# Estimates from a network trained on simulations for materials that may not exist (not first-principles results)

According to ML-r2SCAN, the (221) surface of FePt (Pm-3m) has a WF of 4.62 eV.
According to ML-r²SCAN on a learned potential's paths, $\mathrm{Zn_{i}}$ migration in O3 Sn1 Zn1 (R-3) (ion charge: 2, path: the easiest) has a migration barrier of 1.53 eV.
At the ML-r2SCAN level, Ba4 Bi2 O1 (I4mm) shows an electronic dielectric constant of 8.8.
According to an ML model of the study of a defect (r²SCAN, against HSE06's band edges), the $\mathrm{Zn_{i}}$ defect in Ba1 O1 (P6$_{3}$/mmc) (remark: further charges may be stable) has an E$_{f}$(defect) at E$_{F}$ = (E$_{V}$ + E$_{C}$)/2 for the most favorable chemical potentials of 2.19 eV.
According to ML-r²SCAN with HSE06 band edges, a vanadium-for-silicon substitution in Ba1 N2 O2 Si2 (Pbcn) (optimal growth conditions for forming the defect) (remark: further charges may be stable) has an E$_{form}$ (E$_{F}$ at midgap) of 1.57 eV.
According to ML-r2SCAN, Ba2 O6 Ru1 Tl1 (Fm-3m) has a m$_{h}$* of 1.89 mₑ.
According to ML-r²SCAN with HSE06's shift, amorphous SiZrON (33.8 at.% Si, 5 at.% Zr, 28.1 at.% O and 33 at.% N) (remark: a learned potential made the glass; this method failed a lab check) has an estimated Tauc-plot optical bandgap of 3.77 eV.
According to ML-r²SCAN+rVV10 with HSE06 band edges, ML MoTe$_{2}$/In(010) (remark: this method failed a lab check) has a Schottky barrier to the conduction band of 0.45 eV.
At the ML-r2SCAN level, Al6 Ga1 La1 (P4/mmm) shows a ΔE$_{f}$ of -0.23 eV atom⁻¹.
At the ML-r2SCAN level, Ti and Si on each other's sites in ZrTi3Si4 (Pm) (charge: 0) shows an antisite pair formation energy (nearby sites) of 3.50 eV.
At the ML-r²SCAN+rVV10 with HSE06 band edges level, the $\mathrm{F_{O}}$ defect in Cl2 Nb1 O1 (C2/m) (remark: further charges may be stable) shows a donor level (0/+) above E$_{v}$ of 1.65 eV.
According to ML-r2SCAN, Bi1 Se4 V2 (P-3m1) has a bare plasma frequency ω$_{pl}$ of 2.22 eV.